# Output of a DFT surrogate for possibly hypothetical materials (not simulated directly)

According to ML-DD-r2SCANH with spin-orbit coupling, monoclinic YAs15O24 (space group Pm) has a predicted energy band gap of 5.2 eV.